{"compound": "AuInGeTe₄", "space_group": "I-4", "method": "ML-r2SCAN", "mean electron effective mass [m_e]": 0.31}
{"compound": "Li₃AlS₃", "space_group": "P2₁/c", "method": "ML-r2SCAN", "mean electron effective mass [m_e]": 0.79}
{"compound": "Zn2ZrGeN4", "space_group": "Pm", "method": "ML-r2SCAN", "mean electron effective mass [m_e]": 0.28}
{"compound": "Ba₃Zr₂S₇", "space_group": "I-42m", "method": "ML-r2SCAN+rVV10", "mean electron effective mass [m_e]": 0.31}
{"compound": "TiV15S24", "space_group": "P1", "method": "ML-r2SCAN+U", "mean electron effective mass [m_e]": 6.2}
{"compound": "Ba₂La₅Se₂Br₃O₁₁", "space_group": "P-1", "method": "ML-r2SCAN", "mean electron effective mass [m_e]": 2.42}
{"compound": "Tl₄BiPu₃S₈", "space_group": "R-3m", "method": "ML-r2SCAN+rVV10", "mean electron effective mass [m_e]": 8.1}
{"compound": "AgAuF₄", "space_group": "Fddd", "method": "ML-r2SCAN", "mean electron effective mass [m_e]": 3.2}
{"compound": "Th₂Pt₂PbSn", "space_group": "P-4m2", "method": "ML-r2SCAN+rVV10", "mean electron effective mass [m_e]": 0.41}
{"compound": "Ag2ThSb2", "space_group": "P-3m1", "method": "ML-r2SCAN+rVV10", "mean electron effective mass [m_e]": 0.44}
{"compound": "Ba3SrLa4Ag4Te12", "space_group": "Cmcm", "method": "ML-r2SCAN+rVV10", "mean electron effective mass [m_e]": 0.68}
{"compound": "In3Ga2Al4As9", "space_group": "Imm2", "method": "ML-r2SCAN", "mean electron effective mass [m_e]": 0.103}
{"compound": "Cs₂Cd₃Cl₈", "space_group": "C2/m", "method": "ML-r2SCAN+rVV10", "mean electron effective mass [m_e]": 0.47}
{"compound": "Ba₃Ta₃In₂Os₃Au₃O₁₂", "space_group": "P1", "method": "ML-r2SCAN", "mean electron effective mass [m_e]": 0.70}
{"compound": "Na₃GdBr₆", "space_group": "P2/c", "method": "ML-r2SCAN+rVV10", "mean electron effective mass [m_e]": 41}
{"compound": "Na₄ReN₃", "space_group": "Cc", "method": "ML-r2SCAN", "mean electron effective mass [m_e]": 2.38}
{"compound": "Ti₂Ga₃BPb₂O₁₂", "space_group": "R-3", "method": "ML-r2SCAN+rVV10", "mean electron effective mass [m_e]": 3.9}
{"compound": "Ca₂MgScAlSiO₈", "space_group": "P2₁/m", "method": "ML-r2SCAN", "mean electron effective mass [m_e]": 1.40}
{"compound": "Mn₃Cr₂Ti(NbO₄)₆", "space_group": "P1", "method": "ML-r2SCAN+U", "mean electron effective mass [m_e]": 8.0}
{"compound": "CaZn₂O₃", "space_group": "Cmc2₁", "method": "ML-HSE06 with spin-orbit coupling where it matters, over all directions", "mean electron effective mass [m_e]": 0.34}
{"compound": "KCoI₃", "space_group": "P6₃/mmc", "method": "ML-r2SCAN+U+rVV10", "mean electron effective mass [m_e]": 12.7}
{"compound": "FrCrO₃F", "space_group": "Cc", "method": "ML-r2SCAN", "mean electron effective mass [m_e]": 12.7}
{"compound": "SrMnO2Se", "space_group": "Cmcm", "method": "ML-r2SCAN", "mean electron effective mass [m_e]": 1.94}
{"compound": "TlInNpS₃", "space_group": "Cmcm", "method": "ML-r2SCAN+rVV10", "mean electron effective mass [m_e]": 4.6}
{"compound": "CoMn(PO₄)₂", "space_group": "P1", "method": "ML-r2SCAN", "mean electron effective mass [m_e]": 3.0}
{"compound": "AgGaHfCl₆", "space_group": "P-31c", "method": "ML-r2SCAN+rVV10", "mean electron effective mass [m_e]": 2.03}
{"compound": "KSbSe2", "space_group": "C2/c", "method": "ML-r2SCAN+rVV10", "mean electron effective mass [m_e]": 0.51}
{"compound": "double perovskite Sr₂YNbO₆", "method": "ML-r2SCAN", "mean electron effective mass [m_e]": 0.90}
{"compound": "Na₃AlSiO₄(CO₃)", "space_group": "P2₁/m", "method": "ML-r2SCAN+U", "mean electron effective mass [m_e]": 0.55}
{"compound": "double perovskite La₂MgZrO₆", "method": "ML-r2SCAN", "mean electron effective mass [m_e]": 3.1}
{"compound": "Mg₃Te₃WO₁₅", "space_group": "Fmm2", "method": "ML-r2SCAN", "mean electron effective mass [m_e]": 0.57}
{"compound": "LaGaO(FeO₃)", "space_group": "Ccc2", "method": "ML-HSE06 with spin-orbit coupling where it matters, over all directions", "mean electron effective mass [m_e]": 0.48}